Q: What does ML-r²SCAN give for K3Cr2PuS6 (C2/m)?
A: The effective mass of electrons is 2.9 m₀.

Q: What does ML-r2SCAN+rVV10 give for Mo (110) deposited on antifluorite-structured Li2O (110) (remark: this method failed a lab check)?
A: The separation work is 1.46 J/m^2.

Q: What does ML-r2SCAN with HSE06 band edges give for F substituting for O in Bi25GaO39 (P1, triclinic) (remark: further charges may be stable)?
A: The donor level (+/0) above Ev is 3.16 eV.

Task: estimate the ML-r²SCAN result for a neutral Ga-site vacancy in La2YGa2 (P4/mbm, tetragonal) (Ga-rich limit).
Answer: formation energy 1.90 eV

Task: estimate the ML-r²SCAN result for the (201) facet of WZnAs (C2/m, monoclinic).
Answer: surface energy per unit area 0.92 J/m^2

Q: What does ML-r²SCAN give for Ra2HIO6 (P1, triclinic)?
A: The effective mass of electrons is 0.57 m₀.

Q: What does ML-r2SCAN+rVV10 with HSE06 band edges give for a cubic TiN (100)/hexagonal CuScO2 (10-10) Schottky contact (remark: this method failed a lab check)?
A: The ΦBn is 1.18 eV.

Q: What does ML-r²SCAN give for the Cu_Ru + Ru_Cu antisite pair in RuCu2 (Cmcm, orthorhombic) (charge: 0)?
A: The close anti-site pair energy is 0.08 eV.

Q: What does ML-r²SCAN give for RhSb on top of Si (100), with interfacial N?
A: The interfacial energy γ is 0.17 J/m^2.

Task: estimate the ML-r2SCAN with HSE06's shift result for melt-quenched amorphous Ba-doped HfO2 (9 cation % Ba) (remark: a learned potential made the glass; this method failed a lab check).
Answer: estimated optical band gap (Tauc) 5.51 eV

Task: estimate the ML-r²SCAN result for TmPdTi (P-62m, hexagonal).
Answer: ρ(300 K) 118 μΩ-cm

Task: estimate the ML-r²SCAN result for K2AgF5 (P4/mmm, tetragonal).
Answer: effective mass of a hole (m*h) 1.25 m₀

Q: What does ML-r2SCAN+rVV10 give for RbBa2Zn4Ag3S8 (C2/m)?
A: The estimated bandgap is 1.70 eV.

Q: What does ML-r²SCAN give for Zn3Hf2H (Cmcm)?
A: The estimated bandgap is 0.00 eV.

Q: What does ML-r2SCAN+rVV10 with HSE06 band edges give for Ho substituting for Na in Na3LiNb4Se8 (C2/c, monoclinic) (in the growth limit that most favours this defect) (remark: further charges may be stable)?
A: The defect formation energy at mid-gap is 1.02 eV.

Q: What does ML-HSE give for La6Nb3SiSe3N4 (P63mc, hexagonal)?
A: The estimated bandgap is 0.00 eV.